Parameter used for CuLaMgS3 — ML-estimated band-gap energy: 2.1 electronvolts
Parameter used for Tl0.05Kr0.95 — ML-estimated photoelectric work function: 3.3 eV
Parameter used for Ba2LuBi2 — ML-estimated thermal conductivity κ: 0.86 W/(m K)
Parameter used for Mo3O8Pd2 — ML-estimated band-gap energy: 1.6 electronvolts
Parameter used for Ca6SiO8 — ML-estimated bulk modulus B: 118 GPa
Parameter used for NiClF [P4/nmm] — ML-estimated elastic constant c12: 55 gigapascals
Parameter used for tetragonal Ca2Ge2OS6Zn (P-42_1m) — ML-estimated lattice constant a: 8.97 Å
Parameter used for CaCl6H24O12Sr2 — ML-estimated band-gap energy: 6.6 electronvolts